Estimates, from a fitted model

Columns: ML-estimated fundamental gap [eV]; ML-estimated incompressibility [GPa]
Al2Ag0.1Zn0.9O4, 4.83 210
SnS1.61Se0.39 (P-3m1), 1.91 31
Cu2ZnSn0.32Ge0.68S4, 1.90 79
K2Ba2Si6O15 (Cmc21), 6.66 57
BaCaCuWO6, 2.36 120
Cs3Tb2DyTe6, 2.07 28
CeTlS2, 1.89 43
Pb0.9Sr0.1S, 0.91 51
MnFeS3, 1.03 59
EuFe4Ag3O12, 0.13 180
Ag6Hg3Nd4S12, 1.87 59
LiMgV0.1P0.9O4, 4.39 90
Al2BrIO2, 4.88 28
RbSmW2O8, 4.22 100
Ba5Rb5VSe14, 1.31 21
CuH3NO5, 3.40 22
Si0.99Pb0.01O2, 7.76 38
ordered Mg0.2Zn0.8Te, 2.42 47
Cs2Tb2ZnS5, 3.22 38
KNb3(BiS3)4, 1.13 41
Sn0.22TePb0.78, 0.10 41
Rb3NdCr3O12, 2.44 33
TlAgSbS3, 1.75 24
ErCoO4, 1.35 150